Estimates from a network trained on simulations for known or invented materials:

Formula & Method & Remark & n-type SBH [eV] \\
\hline
R-3m PtCoO2(0001) on I-42d CuAlS2(101) & ML-r2SCAN+rVV10 with HSE06 band edges & this method failed a lab check & 1.90 \\
Fm-3m VN(100) on R-3m NaYS2(0001) & ML-r2SCAN+rVV10 with HSE06 band edges & this method failed a lab check & 2.03 \\
Fm-3m Au(111) on P6$_{3}$mc AlN(11-20) & ML-r2SCAN+rVV10 with HSE06 band edges & this method failed a lab check & 3.14 \\
P6/mmm YSi$_{2}$(11-20) on Fd-3m Si(111), fit 2 & ML-r2SCAN+rVV10 with HSE06 band edges & this method failed a lab check & 0.54 \\